Learned estimates of DFT results (not calculations)

With ML-HSE06 with spin–orbit coupling, we obtain for Si0.1875Ge0.8125/In0.25Al0.75As0.875P0.125 on GaAs(110) (remark: this method failed a lab check) a valence band lineup (Si0.1875Ge0.8125 measured from In0.25Al0.75As0.875P0.125) of 0.9 eV.

With ML-HSE06 with spin–orbit coupling, we obtain for the In0.5625Ga0.4375As0.0625P0.9375–GaAs1−xPx (x = 0.0625) heterointerface (substrate: GaAs(001)) (remark: this method failed a lab check) a valence band lineup (In0.5625Ga0.4375As0.0625P0.9375 measured from GaAs0.9375P0.0625) of -0.4 eV.